{"compound": "LaGa0.5Sc0.5O3/KTaO3 heterojunction, strained to KTa0.25Nb0.75O3 (001)", "method": "an ML model of a dielectric-dependent hybrid + spin-orbit coupling", "remark": "this method failed a lab check", "electron barrier from the first layer into the second [eV]": -2.88}
{"compound": "KTa0.75Sb0.25O3/SrZr0.25Sn0.75O3 on CaZr0.5Hf0.5O3(001)", "method": "an ML model of a dielectric-dependent hybrid + spin-orbit coupling", "remark": "this method failed a lab check", "electron barrier from the first layer into the second [eV]": 1.21}
{"compound": "KTa0.75Nb0.25O3/Ba0.5Ca0.5Hf0.5Ti0.5O3 heterojunction, strained to K0.5Na0.5Ta0.75Nb0.25O3 (001)", "method": "an ML model of a dielectric-dependent hybrid + spin-orbit coupling", "remark": "this method failed a lab check", "electron barrier from the first layer into the second [eV]": 0.97}
{"compound": "PbTiO3/CsNbO3 heterojunction, strained to NaNbO3 (001)", "method": "an ML model of a dielectric-dependent hybrid + spin-orbit coupling", "remark": "this method failed a lab check", "electron barrier from the first layer into the second [eV]": -0.44}
{"compound": "NaSbO3/Sr0.5Pb0.5Hf0.5Ti0.5O3 heterojunction, strained to SrZr0.75Sn0.25O3 (001)", "method": "an ML model of a dielectric-dependent hybrid + spin-orbit coupling", "remark": "this method failed a lab check", "electron barrier from the first layer into the second [eV]": 2.22}
{"compound": "β-In0.25Ga1.75O3/β-Al1.25Ga0.75O3 heterojunction, strained to β-Ga2O3 (001)", "method": "an ML model of a dielectric-dependent hybrid + spin-orbit coupling", "remark": "this method failed a lab check", "electron barrier from the first layer into the second [eV]": 1.25}
{"compound": "LaSc0.5In0.5O3/K0.5Ag0.5NbO3 heterojunction, strained to Sr0.5Pb0.5Hf0.75Ti0.25O3 (001)", "method": "an ML model of a dielectric-dependent hybrid + spin-orbit coupling", "remark": "this method failed a lab check", "electron barrier from the first layer into the second [eV]": -3.42}
{"compound": "Sr0.5Pb0.5TiO3/Sr0.5Pb0.5ZrO3 heterojunction, strained to Sr0.5Pb0.5SnO3 (001)", "method": "an ML model of a dielectric-dependent hybrid + spin-orbit coupling", "remark": "this method failed a lab check", "electron barrier from the first layer into the second [eV]": 1.57}